Estimates for ideal, clean interfaces

film of InSe(0001) (P6$_3$/mmc) on cubic HfO$_2$(111) by surrogate r2SCAN+rVV10 => work of separation 0.26 J/m²
film of Ga$_2$Te$_5$(100) on MnTe(0001) by surrogate r2SCAN+rVV10 => work of separation 0.6 J/m²
Im-3m K(110) on P-6m2 ZrTe(11-20) by surrogate r2SCAN+rVV10 => work of separation 0.62 J/m²
film of Ba$_3$SnO(110) on Rh(110) by surrogate r2SCAN+rVV10 => work of separation 1.91 J/m²